Machine-learning estimates for known or invented materials (not simulated directly)

We ran ML-r2SCAN on V$_5$BN$_4$ in F222, No. 22 and found that its α$_V$/3 at 300 K is 5.7 ppm/°C.
When In$_5$Sn$_5$Ir$_5$Pd$_5$O$_4$ in Cc, No. 9 is calculated with ML-r2SCAN, the bulk modulus B$_0$ is 144 GPa.